According to ML-r²SCAN, Li$_{6}$Ag$_{3}$SnPb$_{2}$ (F$\bar{4}$3m, cubic) has a predicted band gap of 0.00 eV.
At the ML-r²SCAN level, Tb$_{2}$Mn$_{12}$P$_{7}$ (P$\bar{6}$, hexagonal) (remark: 4f levels left out) shows a predicted band gap of 0.00 eV.
According to ML-r2SCAN+rVV10, AuBi$_{2}$Se (R$\bar{3}$m, rhombohedral) has a predicted band gap of 0.00 eV.
At the ML-r²SCAN level, NaUO$_{2}$(AsO$_{4}$) (P$\bar{1}$, triclinic) shows a predicted band gap of 2.60 eV.